Calculated results with some random noise added

rhombohedral LaAlO3, H interstitial adjacent to the H interstitial (H_i–H_i) / approximate HSE / binding energy of the complex (positive means attraction) for neutral defects: 4.2 eV
monoclinic HfO2 (P21/c), Ba atom occupying a Hf lattice site adjacent to a Ta atom occupying a Hf lattice site (Ba_Hf–Ta_Hf) / approximate HSE (remark: the host may rearrange around Ba_Hf(0)) / binding energy of the complex (positive means attraction) for neutral defects: 3.62 eV
wurtzite GaN, Ge atom occupying a Ga lattice site adjacent to a P atom occupying a N lattice site (Ge_Ga–P_N) / approximate HSE / binding energy of the complex (positive means attraction) for E_F = E_v + E_g/2: 0.33 eV
beta-Ga2O3 (C2/m), Mg on Ga's site next to a vacancy of O / approximate HSE / binding energy of the complex (positive means attraction) for (Mg_Ga-V_O) (q = +1) from Mg_Ga (q = -1) + V_O (q = +2): 0.62 eV
4H-SiC (P63mc), C on Si's site next to N on C's site / approximate HSE / binding energy of the complex (positive means attraction) for neutral defects: 2.04 eV
α-quartz SiO2, Ga atom occupying a Si lattice site adjacent to a N atom occupying an O lattice site (Ga_Si–N_O) / approximate HSE (remark: the host may rearrange around Ga_Si–N_O(+3); Ga_Si–N_O(+3) may not be converged) / binding energy of the complex (positive means attraction) for (Ga_Si-N_O) (q = +3) from Ga_Si (q = +1) + N_O (q = +1) + h⁺: 4.12 eV
monoclinic ordered Hf0.5Zr0.5O2 (Pc), Ga atom occupying a Hf lattice site adjacent to an Y atom occupying a Hf lattice site (Ga_Hf–Y_Hf), ordered alloy phase / approximate HSE (remark: the host may rearrange around Ga_Hf–Y_Hf(0)) / binding energy of the complex (positive means attraction) for neutral defects: 0.52 eV
bixbyite In2O3 (Ia-3), Hf atom occupying an In lattice site adjacent to a native O interstitial (Hf_In–O_i) / approximate HSE / binding energy of the complex (positive means attraction) for (Hf_In-O_i) (q = -1) from Hf_In (q = +1) + O_i (q = -2): 1.75 eV
A-La2O3, N atom occupying an O lattice site adjacent to a N atom occupying an O lattice site (N_O–N_O) / approximate HSE (remark: the host may rearrange around N_O–N_O(+8); N_O–N_O(+8) may not be converged; the host may rearrange around N_O(+7); N_O(+7) may not be converged; a level of N_O–N_O may be missing) / binding energy of the complex (positive means attraction) for Fermi level at the host's own trapped hole's level: -3.45 eV
MgO (Fm-3m), Ti on Mg's site next to a vacancy of O / approximate HSE / binding energy of the complex (positive means attraction) for (Ti_Mg-V_O) (q = +3) from Ti_Mg (q = +2) + V_O (q = +1): -1.07 eV
corundum (Al2O3), N atom occupying an O lattice site adjacent to an Y atom occupying an Al lattice site (N_O–Y_Al) / approximate HSE / binding energy of the complex (positive means attraction) for (N_O-Y_Al) (q = 0) from N_O (q = 0) + Y_Al (q = 0): 0.15 eV
diamond cubic Si (Fd-3m), B on a lattice site adjacent to Se on a lattice site (B_Si–Se_Si) / approximate HSE / binding energy of the complex (positive means attraction) for (B_Si-Se_Si) (q = 0) from B_Si (q = -1) + Se_Si (q = +1): 0.39 eV
zinc-blende InP (F-43m), C atom occupying a P lattice site adjacent to a Mg atom occupying an In lattice site (C_P–Mg_In) / approximate HSE / binding energy of the complex (positive means attraction) for (C_P-Mg_In) (q = -1) from C_P (q = -1) + Mg_In (q = -1) + h⁺: 0.22 eV
molybdenite (MoS2) (P63/mmc), F atom occupying a S lattice site adjacent to a Mo vacancy (F_S–V_Mo) / approximate HSE / binding energy of the complex (positive means attraction) for (F_S-V_Mo) (q = -1) from F_S (q = 0) + V_Mo (q = -1): 2.18 eV
monoclinic ZrO2, Ga atom occupying a Zr lattice site adjacent to a Mg atom occupying a Zr lattice site (Ga_Zr–Mg_Zr) / approximate HSE (remark: the host may rearrange around Ga_Zr–Mg_Zr(0)) / binding energy of the complex (positive means attraction) for (Ga_Zr-Mg_Zr) (q = 0) from Ga_Zr (q = 0) + Mg_Zr (q = 0): 0.64 eV
cubic Y2O3 (Ia-3), Ca atom occupying an Y lattice site adjacent to the H interstitial (Ca_Y–H_i) / approximate HSE / binding energy of the complex (positive means attraction) for (Ca_Y-H_i) (q = -2) from Ca_Y (q = -1) + H_i (q = -1): -0.4 eV
zinc-blende GaAs (F-43m), In on Ga's site next to a vacancy of Ga / approximate HSE (remark: In_Ga–v_Ga can rearrange into a lower defect; v_Ga can rearrange into a lower defect) / binding energy of the complex (positive means attraction) for neutral defects: -0.23 eV